ML estimates for known or invented materials

When monolayer Bi2Te3 on IrO2(110) is calculated with ML-r²SCAN+rVV10 with HSE06 band edges (remark: this method failed a lab check), the n-type SBH is -0.32 eV.

We ran ML-r²SCAN+rVV10 with HSE06 band edges on monolayer PbI2 on TiSe2 (remark: this method failed a lab check) and found that its n-type SBH is 1.26 eV.

When a NiAl(110) contact to 1L-PtS2 is calculated with ML-r²SCAN+rVV10 with HSE06 band edges (remark: this method failed a lab check), the n-type SBH is 1.22 eV.

When monolayer BiOCl on RhTe2 is calculated with ML-r²SCAN+rVV10 with HSE06 band edges (remark: this method failed a lab check), the n-type SBH is 0.44 eV.

When an IrTe2 contact to 1L-WSSe (S side down) is calculated with ML-r²SCAN+rVV10 with HSE06 band edges (remark: this method failed a lab check), the n-type SBH is 0.85 eV.

We ran ML-r²SCAN+rVV10 with HSE06 band edges on monolayer MoS2 on Cd(10-10) (remark: this method failed a lab check) and found that its n-type SBH is 0.35 eV.

We ran ML-r²SCAN+rVV10 with HSE06 band edges on a HfN(100) contact to 1L-α-In2Se3 (tetrahedral In down) (remark: this method failed a lab check) and found that its n-type SBH is 0.02 eV.

When an Au(111) contact to 1L-BiOCl is calculated with ML-r²SCAN+rVV10 with HSE06 band edges (remark: this method failed a lab check), the n-type SBH is 0.13 eV.

We ran ML-r²SCAN+rVV10 with HSE06 band edges on monolayer Bi2Se3 on Td-WTe2 (remark: this method failed a lab check) and found that its n-type SBH is -0.51 eV.

When a NbN(100) contact to 1L-antimonene is calculated with ML-r²SCAN+rVV10 with HSE06 band edges (remark: this method failed a lab check), the n-type SBH is 0.53 eV.

When monolayer GaTe on Ti2CCl2 is calculated with ML-r²SCAN+rVV10 with HSE06 band edges (remark: this method failed a lab check), the n-type SBH is 1.13 eV.

We ran ML-r²SCAN+rVV10 with HSE06 band edges on a Ni(110) contact to 1L-MoSSe (S side down) (remark: this method failed a lab check) and found that its n-type SBH is 0.65 eV.

When a Cd(0001) contact to 1L-h-BN is calculated with ML-r²SCAN+rVV10 with HSE06 band edges (remark: this method failed a lab check), the n-type SBH is 2.42 eV.

We ran ML-r²SCAN+rVV10 with HSE06 band edges on monolayer antimonene on Ir(110) (remark: this method failed a lab check) and found that its n-type SBH is 0.96 eV.

We ran ML-r²SCAN+rVV10 with HSE06 band edges on monolayer SnS2 on Hf(0001) (remark: this method failed a lab check) and found that its n-type SBH is 1.11 eV.

We ran ML-r²SCAN+rVV10 with HSE06 band edges on a Ti3C2Cl2 contact to 1L-WSSe (Se side down) (remark: this method failed a lab check) and found that its n-type SBH is 1.35 eV.

We ran ML-r²SCAN+rVV10 with HSE06 band edges on monolayer GaTe on HfTe2 (remark: this method failed a lab check) and found that its n-type SBH is 1.28 eV.

We ran ML-r²SCAN+rVV10 with HSE06 band edges on monolayer Bi2Te3 on Pb(111) (remark: this method failed a lab check) and found that its n-type SBH is -0.76 eV.

We ran ML-r²SCAN+rVV10 with HSE06 band edges on a CoSi2(110) contact to 1L-MoSSe (S side down) (remark: this method failed a lab check) and found that its n-type SBH is 0.50 eV.

When monolayer BiOCl on Al(110) is calculated with ML-r²SCAN+rVV10 with HSE06 band edges (remark: this method failed a lab check), the n-type SBH is -0.41 eV.

We ran ML-r²SCAN+rVV10 with HSE06 band edges on an Al(110) contact to 1L-SnS2 (remark: this method failed a lab check) and found that its n-type SBH is 0.89 eV.

When a RuAl(110) contact to 1L-MoSSe (Se side down) is calculated with ML-r²SCAN+rVV10 with HSE06 band edges (remark: this method failed a lab check), the n-type SBH is 0.92 eV.

We ran ML-r²SCAN+rVV10 with HSE06 band edges on a TaC(100) contact to 1L-ZrNCl (remark: this method failed a lab check) and found that its n-type SBH is 0.03 eV.

We ran ML-r²SCAN+rVV10 with HSE06 band edges on a Fe(100) contact to 1L-MoSSe (Se side down) (remark: this method failed a lab check) and found that its n-type SBH is 0.63 eV.

We ran ML-r²SCAN+rVV10 with HSE06 band edges on an As(0001) contact to 1L-InSe (remark: this method failed a lab check) and found that its n-type SBH is 0.51 eV.

When a 1T-TaSe2 contact to 1L-α-In2Se3 (tetrahedral In down) is calculated with ML-r²SCAN+rVV10 with HSE06 band edges (remark: this method failed a lab check), the n-type SBH is 0.92 eV.

When monolayer antimonene on Pt(110) is calculated with ML-r²SCAN+rVV10 with HSE06 band edges (remark: this method failed a lab check), the n-type SBH is 0.96 eV.

When an AuAl2(111) contact to 1L-PdS2 is calculated with ML-r²SCAN+rVV10 with HSE06 band edges (remark: this method failed a lab check), the n-type SBH is 0.65 eV.

We ran ML-r²SCAN+rVV10 with HSE06 band edges on an Ir(100) contact to 1L-GaS (remark: this method failed a lab check) and found that its n-type SBH is 1.04 eV.

When a VTe2 contact to 1L-MoSe2 is calculated with ML-r²SCAN+rVV10 with HSE06 band edges (remark: this method failed a lab check), the n-type SBH is 1.03 eV.

When monolayer GaSe on Ti2CCl2 is calculated with ML-r²SCAN+rVV10 with HSE06 band edges (remark: this method failed a lab check), the n-type SBH is 1.36 eV.

When monolayer PtS2 on Ga(010) is calculated with ML-r²SCAN+rVV10 with HSE06 band edges (remark: this method failed a lab check), the n-type SBH is 0.99 eV.